Estimated by a model fitted to DFT

{"compound": "ZB GaAs", "system": "nearest-neighbour configuration of S at a site normally held by As and Nb at a site normally held by Ga", "method": "estimated HSE06", "energy gain upon Nb_Ga(+1) + S_As(+1) → Nb_Ga–S_As(+2) [eV]": -0.2}
{"compound": "Ga2O3", "space_group": "C2/m", "system": "+1 state of mobile interstitial Cr, β-phase", "method": "ML-estimated HSE06", "long-range migration barrier [eV]": 0.34}
{"compound": "cubic In2O3", "system": "H at an interstitial site in the first coordination shell of S at a site normally held by O", "method": "ML-predicted HSE06", "complex binding energy with E_F at the host's own trapped hole's level [eV]": -1.63}
{"compound": "SiGe, ordered as zinc blende (the real alloy is random)", "system": "substitutional Pt on the Si site paired with the Mn_i defect at nearest-neighbour distance", "method": "estimated HSE06", "energy gain upon Pt_Si(0) + Mn_i(+1) → Pt_Si–Mn_i(+1) [eV]": 0.97}
{"compound": "ZrO2", "system": "+4 state of interstitial Ru, tetragonal", "method": "ML-predicted r2SCAN", "energy barrier for diffusion (excluding formation) [eV]": 2.84}
{"compound": "monoclinic HfO2", "space_group": "P21/c", "system": "Si_O-Li_i pair", "method": "ML-HSE06", "remark": "shallow levels aren't counted", "energy of the 0/-1 transition above the valence band top [eV]": 3.17}
{"compound": "Si", "system": "defect pair of an interstitial Cu atom and substitutional vanadium", "method": "ML-HSE", "remark": "shallow levels aren't counted", "transition level above valence band (+2/+1) [eV]": 0.15}
{"compound": "α-quartz SiO2", "system": "single Mg atom replacing Si adjacent to the Cu interstitial", "method": "estimated HSE06", "binding energy (positive if they attract) (Fermi level at the conduction band's bottom) [eV]": -0.39}